# Surrogate-model predictions for possibly hypothetical materials (not simulated directly)

formula & space group & method & result \\
\hline
HgBe4Te4 & R3m & ML-r²SCAN shifted to the HSE06 gap + spin-orbit coupling & estimated blueshift of the absorption onset from the bandgap 0.85 eV \\
RaP2F12 & P-1 & ML-r²SCAN+rVV10 and r²SCAN & electron-polaron mass m_pol 2.0 m_e \\
monoclinic Cd2B2O5 & No. 14 & ML-r2SCAN & volume per atom 12 Å^3/atom \\
LaAuBa4 & P21/m & ML-r2SCAN & unscreened plasma energy of the conduction electrons 1.6 eV \\